# Approximate values from a learned model for real and hypothetical materials (not first-principles results)

Compound, Method, Remark, Work of separation W_sep [J/m^2]
film of cubic GaP (110) on cubic BAs (111)B, ML-r2SCAN+rVV10, this method failed a lab check, 1.26
film of rhombohedral Ca2PI (10-14) on cubic SrTe (100), ML-r2SCAN+rVV10, this method failed a lab check, 0.61
"film of trigonal Ge2Sb2Te5 (0001) on HfO2 (001) (Pbca), fit 2", ML-r2SCAN+rVV10, this method failed a lab check, 0.34
"film of hexagonal NiAs (10-10) on hexagonal LaGa2 (10-11), fit 3", ML-r2SCAN+rVV10, this method failed a lab check, 1.85
I4/mcm V5Si3(110) on Fdd2 PdF4(100), ML-r2SCAN+rVV10, this method failed a lab check, 6.49
film of hexagonal WSe2 (0001) on orthorhombic Ca2Ge (100), ML-r2SCAN+rVV10, this method failed a lab check, 0.61
F-43m TmNiSb(110) on I41/a HfGeO4(112), ML-r2SCAN+rVV10, this method failed a lab check, 2.23
"film of bcc Nb (100) on cubic InP (100), fit 4", ML-r2SCAN+rVV10, this method failed a lab check, 3.79
film of rock-salt LuN (100) on orthorhombic LaYO3 (100), ML-r2SCAN+rVV10, this method failed a lab check, 1.17
film of cubic SrTl (110) on tetragonal CdSnAs2 (100), ML-r2SCAN+rVV10, this method failed a lab check, 1.33
"film of γ-Li3PO4 (101) on tetragonal WSi2 (110), fit 4", ML-r2SCAN+rVV10, this method failed a lab check, 0.87
"film of rock-salt KF (100) on aragonite-type LaBO3 (100), fit 2", ML-r2SCAN+rVV10, this method failed a lab check, 0.63